Crystal & Symmetry & Case & Theory & Remark & Result \\
\hline
As₄Cu₂FeGeS₈ & I4̄ & - & ML-r2SCAN meta-GGA & - & valence-band hole effective mass 4.6 m_e \\
Cl₂Co₂O₄Sr₃ & I4/mmm & at a temperature of 300 K & ML-r²SCAN+U & - & lattice thermal conductivity κ_l in the absence of isotopic disorder 3.8 W/m-K \\
As₄Ba₃O (010) & P2₁/c & from the bulk band edges & ML-HSE06 hybrid DFT & - & E_vac − E_VBM 3.20 eV \\
ScSb(100) [Fm3̄m]/BaTiF₆(112̄0) [R3̄m] & - & - & ML-r²SCAN+rVV10 & this method failed a lab check & work per unit area to separate the interface into two free surfaces 0.46 J/m2 \\